Predictions of a model fitted to DFT for materials that may not exist (not calculations).

* Li4CdGeAs2O11 (Pc), at 300 K: ML-r2SCAN mode-heat-capacity-weighted average anharmonic linewidth as a percentage of frequency 4.64
* BiLaO3 (R3c, #161), at 300 kelvin: ML-r2SCAN+U mode-heat-capacity-weighted average anharmonic linewidth as a percentage of frequency 4.82
* As3O24P3V3W (P-4, #81), at 300 kelvin: ML-r2SCAN+U mode-heat-capacity-weighted average anharmonic linewidth as a percentage of frequency 2.44
* Sr3AlCrTe5As4Se8 (P1), at 300 K: ML-r2SCAN+rVV10 mode-heat-capacity-weighted average anharmonic linewidth as a percentage of frequency 4.22
* Au3BaCa3NbO12 (Fdd2, #43), at 300 kelvin: ML-r2SCAN+U mode-heat-capacity-weighted average anharmonic linewidth as a percentage of frequency 3.04
* F8SrY2 (C2/m, #12), at 300 kelvin: ML-r2SCAN mode-heat-capacity-weighted average anharmonic linewidth as a percentage of frequency 4.18
* Cs2GeMgTe4 (Cmce, #64), at 300 kelvin: ML-r2SCAN+rVV10 mode-heat-capacity-weighted average anharmonic linewidth as a percentage of frequency 3.76
* Ba4Bi7GaTe16 (I-42d, #122), at 300 kelvin: ML-r2SCAN+rVV10 mode-heat-capacity-weighted average anharmonic linewidth as a percentage of frequency 4.91
* CaMg4Te5 (I-4, #82), at 300 kelvin: ML-r2SCAN+rVV10 mode-heat-capacity-weighted average anharmonic linewidth as a percentage of frequency 1.45
* AlSi2AgSeS5 (Cmc21), at 300 K: ML-r2SCAN+rVV10 mode-heat-capacity-weighted average anharmonic linewidth as a percentage of frequency 3.08
* NaO6PSi2 (C2/c, #15), at 300 kelvin: ML-r2SCAN mode-heat-capacity-weighted average anharmonic linewidth as a percentage of frequency 2.44
* CdCsErSe3 (Cmcm, #63), at 300 kelvin: ML-r2SCAN+rVV10 mode-heat-capacity-weighted average anharmonic linewidth as a percentage of frequency 1.93
* Br8Na6Sr (Fm-3m, #225), at 300 kelvin: ML-r2SCAN+rVV10 mode-heat-capacity-weighted average anharmonic linewidth as a percentage of frequency 5.73
* O2RbSb (P2/c, #13), at 300 kelvin: ML-r2SCAN+U mode-heat-capacity-weighted average anharmonic linewidth as a percentage of frequency 4.44
* As3Ga5S3 (Pmm2, #25), at 300 kelvin: ML-r2SCAN mode-heat-capacity-weighted average anharmonic linewidth as a percentage of frequency 0.75
* InMnNbS6 (P42nm, #102), at 300 kelvin: ML-r2SCAN+U mode-heat-capacity-weighted average anharmonic linewidth as a percentage of frequency 2.90
* CaO8Si4Sr (R3m, #160), at 300 kelvin: ML-r2SCAN mode-heat-capacity-weighted average anharmonic linewidth as a percentage of frequency 2.75
* SnSr2Te5 (Pnma, #62), at 300 kelvin: ML-r2SCAN+rVV10 mode-heat-capacity-weighted average anharmonic linewidth as a percentage of frequency 3.62
* AlMnTaO6 (P42nm), at 300 K: ML-r2SCAN+U mode-heat-capacity-weighted average anharmonic linewidth as a percentage of frequency 1.34
* Y3WO6(LaO3) (P63), at 300 K: ML-r2SCAN mode-heat-capacity-weighted average anharmonic linewidth as a percentage of frequency 2.98
* Bi3BrGe3K4O12 (P-43n, #218), at 300 kelvin: ML-r2SCAN mode-heat-capacity-weighted average anharmonic linewidth as a percentage of frequency 5.16
* HfOSe (P213, #198), at 300 kelvin: ML-r2SCAN mode-heat-capacity-weighted average anharmonic linewidth as a percentage of frequency 0.97
* BaS4Y2 (Pnma, #62), at 300 kelvin: ML-r2SCAN+rVV10 mode-heat-capacity-weighted average anharmonic linewidth as a percentage of frequency 1.47
* NpPuSe4Tl2 (P2/m, #10), at 300 kelvin: ML-r2SCAN+rVV10 mode-heat-capacity-weighted average anharmonic linewidth as a percentage of frequency 3.57
* LaInSeO6 (P312), at 300 K: ML-r2SCAN+U mode-heat-capacity-weighted average anharmonic linewidth as a percentage of frequency 1.57
* Ca4CrMoO8 (C2/m), at 300 K: ML-r2SCAN+U mode-heat-capacity-weighted average anharmonic linewidth as a percentage of frequency 2.41
* Ga28In3N32Sc (Cm, #8), at 300 kelvin: ML-r2SCAN mode-heat-capacity-weighted average anharmonic linewidth as a percentage of frequency 0.34
* Rb3Lu2Cl9 (R-3c), at 300 K: ML-r2SCAN+rVV10 mode-heat-capacity-weighted average anharmonic linewidth as a percentage of frequency 7.90
* InP3Si (Pnma, #62), at 300 kelvin: ML-r2SCAN mode-heat-capacity-weighted average anharmonic linewidth as a percentage of frequency 1.51
* Co3O8P2 (I41/amd, #141), at 300 kelvin: ML-r2SCAN+U mode-heat-capacity-weighted average anharmonic linewidth as a percentage of frequency 2.35
* MnO6SnTe (P-31c, #163), at 300 kelvin: ML-r2SCAN mode-heat-capacity-weighted average anharmonic linewidth as a percentage of frequency 1.23
* zircon-type dysprosium orthovanadate, at 300 kelvin: ML-r2SCAN mode-heat-capacity-weighted average anharmonic linewidth as a percentage of frequency 2.01